Rough figures, taken from calculations and perturbed at random

Within approximate HSE06, the C_O-Nb_Hf complex in monoclinic HfO2 is found to have an energy released by the reaction C_O(+3) + Nb_Hf(+1) → C_O–Nb_Hf(+4) of -0.28 eV.